Rough figures, taken from calculations and perturbed at random.

For the CBO (In0.25Ga0.75As0.4375P0.5625 relative to GaAs) for the GaAs–In0.25Ga0.75As0.4375P0.5625 heterointerface, coherently strained to (001)-oriented GaAs, the approximate HSE06 + SOC value is 0.10 eV.
According to approximate r2SCAN, the unrelaxed interfacial separation energy per unit area for PtRu on amorphous HfO2 (remark: a learned potential made the glass) equals 1.68 J m-2.
For reference, the approximate r2SCAN minimum computed energy of the pair at 4.34 Å relative to the pair at its shortest separation (total charge +3) for the vacancy-titanium pair (V_O–Ti_In) in c-In2O3 is 0.28 eV.
Within approximate HSE06, the bulk-to-interface segregation energy ΔE_seg (Al0.25Ga0.75N bulk reference) for O in place of N at the interface of Al0.25Ga0.75N on GaN(0001) (2.85×10¹⁴ per cm²) comes to -0.04 eV.
The change in electron Schottky barrier height for As for Si in plane 1 (site 1, with 2 Pt and 2 Si as neighbours) at a contact of amorphous Pt0.50Si0.50 on Si, sample 2, according to approximate HSE06 + SOC, is about -0.04 eV.
The value we adopt for the approximate r2SCAN E_f^vac of migration of the Nb_Cu–V_Cu pair in Cu (Fm-3m, fcc) is about 1.6 eV.
With the approximate r2SCAN functional, the migration energy barrier Em parallel to the (0 0 1) plane for migration of the ruthenium interstitial in BN (P6_3/mmc, hexagonal, +1 charge state, unpaired electrons: 1) (remark: If the spin changes on the way, to 3 unpaired electrons, the barrier in r2SCAN could be as low as 1.15 eV; If the spin changes on the way, to 3 unpaired electrons, the barrier in HSE06 could be as low as 1.23 eV) works out to 1.27 eV.
The approximate r2SCAN number for the migration barrier for 3D diffusion of migration of the boron interstitial in Rh (Fm-3m, fcc) is about 2.44 eV.
When the hydrogen-lithium pair (H_i–Li_Be) in wurtzite BeO (P6_3mc) is treated with approximate HSE06, the association energy (neutral pair from neutral constituents, positive if bound) is about 6.03 eV.
The CBO (MgS0.8125Se0.1875 relative to ZnSe) for the ZnSe–MgS1−xSex (x = 0.1875) heterointerface, coherently strained to (001)-oriented ZnSe, according to approximate HSE06 + SOC, is about 0.23 eV.
Here the segregation energy relative to the bulk for sample 2 of silicon contacted by amorphous Pt0.50Si0.50 with the Si atom at site 1 of plane 1 (adjacent to 2 Pt and 2 Si) replaced by P is given by approximate r2SCAN (VASP, relaxed, k points: 4, spin orbit: False) as about -0.67 eV.
Result for an In2Se3-oct/TeO2 van der Waals heterostructure (remark: this method failed a lab check: barrier for holes), approximate r2SCAN+rVV10 with HSE06 band edges level, VBO (TeO2 relative to In2Se3-oct): -0.24 eV.
Note on Sc replacing Al or Ga at the interface of AlN grown on GaN(0001) (at a coverage of 2.85 × 10¹⁴ atoms cm⁻²): bulk-to-interface segregation energy ΔE_seg (AlN bulk reference) with approximate HSE06 is about 0.1 eV.
With exchange and correlation described by approximate HSE06, the association energy (neutral pair from neutral constituents, positive if bound) for Si on Ga's site next to a vacancy of Ga in zinc-blende GaP (F-43m) (remark: Si_Ga–v_Ga can rearrange into a lower defect; v_Ga can rearrange into a lower defect) is about 2.40 eV.
Result for Bi solute in W at 600 K, approximate r2SCAN level, strongest segregation energy: about -2.7 eV.
We consider Si on Ge's site next to interstitial O in diamond-cubic Ge (Fd-3m), for which the approximate HSE06 association energy (Si_Ge^{×} + O_i^{×} ⇌ (Si_Ge-O_i)^{×}, positive if bound) is 0.80 eV.
As for the oxygen-gallium pair (O_C–Ga_Si) in 4H-CSi (P6_3mc), the minimum computed energy of the pair at 3.61 Å relative to the pair at its shortest separation (total charge +1) with approximate r2SCAN comes out at 1.06 eV.
